Machine-learning estimates, not calculations

Q: What does ML-estimated HSE06 give for the Cu-Fe pair ($\mathrm{Cu_{i}}$–$\mathrm{Fe_{Hf}}$) in m-hafnium oxide?
A: The binding energy (positive if they attract) (between neutral defects) is 4.91 eV.